a-Ta16Si7.7Hf4Ti3.1O69.3 | ML-r2SCAN+rVV10 (remark: a learned potential made the glass) | volumetric mass density: 6.09 g cm⁻³
a-Zr15.3Hf14.3La4.4O65.9 | ML-r2SCAN+rVV10 (remark: a learned potential made the glass) | volumetric mass density: 7.23 g cm⁻³
amorphous S59N41 oxide | ML-r2SCAN+rVV10 (remark: a learned potential made the glass) | volumetric mass density: 3.08 g cm⁻³
amorphous Ge21Se50Ba29 | ML-r2SCAN+rVV10 (remark: a learned potential made the glass) | volumetric mass density: 4.94 g cm⁻³
a-Sc42.3Al3.2O27.3N27.3 | ML-r2SCAN+rVV10 (remark: a learned potential made the glass) | volumetric mass density: 3.77 g cm⁻³
nickel-tantalum-silicon amorphous alloy (69 at.% Ni, 9 at.% Ta and 22 at.% Si) | ML-r²SCAN (remark: a learned potential made the glass) | volumetric mass density: 9.17 g cm⁻³
a-Al14.3Hf13.5La10.8O55.3N6.1 | ML-r2SCAN+rVV10 (remark: a learned potential made the glass) | volumetric mass density: 6.53 g cm⁻³
amorphous Sb29Si25Se33Te13 | ML-r2SCAN+rVV10 (remark: a learned potential made the glass) | volumetric mass density: 4.50 g cm⁻³
a-In25Si9.4Mg4.7O60.9 | ML-r2SCAN+rVV10 (remark: a learned potential made the glass) | volumetric mass density: 5.47 g cm⁻³
amorphous Sn36Mn34In30 oxide | ML-r2SCAN+rVV10 (remark: a learned potential made the glass) | volumetric mass density: 5.91 g cm⁻³
a-Ba13.4W10.4Ta7.4Al2.3O66.5 | ML-r2SCAN+rVV10 (remark: a learned potential made the glass) | volumetric mass density: 6.02 g cm⁻³
a-Y24.2Si8.4Nb4O63.3 | ML-r2SCAN+rVV10 (remark: a learned potential made the glass) | volumetric mass density: 4.67 g cm⁻³
amorphous germanium-silicon-tellurium-selenium (31 at.% Ge, 9 at.% Si, 44 at.% Te and 16 at.% Se) | ML-r2SCAN+rVV10 (remark: a learned potential made the glass) | volumetric mass density: 4.88 g cm⁻³
a-Al21.7Ti9.6W4.3O64.5 | ML-r2SCAN+rVV10 (remark: a learned potential made the glass) | volumetric mass density: 4.06 g cm⁻³
nickel-iron-tantalum amorphous alloy (42 at.% Ni, 40 at.% Fe and 18 at.% Ta) | ML-r²SCAN (remark: a learned potential made the glass) | volumetric mass density: 10.65 g cm⁻³
a-Al15.1Ta8.6Si6.2Hf4.5O65.6 | ML-r2SCAN+rVV10 (remark: a learned potential made the glass) | volumetric mass density: 5.28 g cm⁻³
amorphous Zr82S18 oxide | ML-r2SCAN+rVV10 (remark: a learned potential made the glass) | volumetric mass density: 4.96 g cm⁻³
a-Si34.1Al3O43.4N19.5 | ML-r2SCAN+rVV10 (remark: a learned potential made the glass) | volumetric mass density: 2.58 g cm⁻³
amorphous P68Ta32 oxynitride with 47% N | ML-r2SCAN+rVV10 (remark: a learned potential made the glass) | volumetric mass density: 4.97 g cm⁻³
amorphous bismuth-zinc-antimony-selenium (14 at.% Bi, 9 at.% Zn, 20 at.% Sb and 57 at.% Se) | ML-r2SCAN+rVV10 (remark: a learned potential made the glass) | volumetric mass density: 5.56 g cm⁻³
a-Si24.8Mg15.2O50.4N9.6 | ML-r2SCAN+rVV10 (remark: a learned potential made the glass) | volumetric mass density: 2.74 g cm⁻³
amorphous Hf48Nb39Si13 oxide | ML-r2SCAN+rVV10 (remark: a learned potential made the glass) | volumetric mass density: 6.26 g cm⁻³
amorphous germanium-silicon-phosphorus-tellurium (34 at.% Ge, 16 at.% Si, 11 at.% P and 39 at.% Te) | ML-r2SCAN+rVV10 (remark: a learned potential made the glass) | volumetric mass density: 4.79 g cm⁻³
copper-zirconium-nickel-boron amorphous alloy (49 at.% Cu, 27 at.% Zr, 14 at.% Ni and 10 at.% B) | ML-r²SCAN (remark: a learned potential made the glass) | volumetric mass density: 7.78 g cm⁻³